Approximate values from a learned model for real and hypothetical materials (not first-principles results):

[ML-r²SCAN+rVV10] C2/m CuAl(001) on top of Pbam Pb3O4(100) (remark: this method failed a lab check): work of separation per unit area = 2.6 J/m^2